Surrogate-model predictions

ML-predicted r2SCAN+rVV10 predicts that HfS2(0001) on Ba2PCl(01-12) has a work of separation of 0.6 J/m².

ML-predicted r2SCAN+rVV10 predicts that Ta4AlC3(0001) on Cu3Au(110) has a work of separation of 3.8 J/m².

ML-predicted r2SCAN+rVV10 predicts that NiS(11-20) on IrSi(101) has a work of separation of 1.7 J/m².

ML-predicted r2SCAN+rVV10 gives W(110)/NaCl(110) (remark: this method failed a lab check: a work of adhesion's change between two substrates) a work of separation of 0.6 J/m².

ML-predicted r2SCAN+rVV10 gives Mo5Ge3(101) on PrHg(111) a work of separation of 2.7 J/m².

ML-predicted r2SCAN+rVV10 predicts that Fe3Al2Si4(010) on NiAl(110) has a work of separation of 2.7 J/m².

ML-predicted r2SCAN+rVV10 gives Mo3Ge(110) on KErS2(0001) (remark: this method failed a lab check: work of separation) a work of separation of 0.5 J/m².

ML-predicted r2SCAN+rVV10 gives MgF2(110) on BaZnO2(10-10) a work of separation of 1.4 J/m².

ML-predicted r2SCAN+rVV10 gives TiRe(110) on Mo2N(100) a work of separation of 4.9 J/m².

ML-predicted r2SCAN+rVV10 gives I222 Ag2BaSnS4(010) on I41/amd TiO2(101) a work of separation of 0.3 J/m².

ML-predicted r2SCAN+rVV10 gives hexagonal C(0001) on hexagonal CdSe(10-10) (remark: this method failed a lab check: work of separation) a work of separation of 0.2 J/m².

ML-predicted r2SCAN+rVV10 predicts that HoTl(110) on CdF2(110) (remark: this method failed a lab check: work of separation) has a work of separation of 2.6 J/m².

ML-predicted r2SCAN+rVV10 predicts that Pt2B(0001) on CoGa(110) has a work of separation of 3.4 J/m².

ML-predicted r2SCAN+rVV10 predicts that P42/mnm MoO2(101) on Pm-3m TbZn(111) has a work of separation of 3.7 J/m².

ML-predicted r2SCAN+rVV10 predicts that Ho(10-10) on KMgF3(100) (remark: this method failed a lab check: work of separation) has a work of separation of 0.7 J/m².

ML-predicted r2SCAN+rVV10 gives Ta5B6(010) on Pd2Ge(10-10) a work of separation of 4 J/m².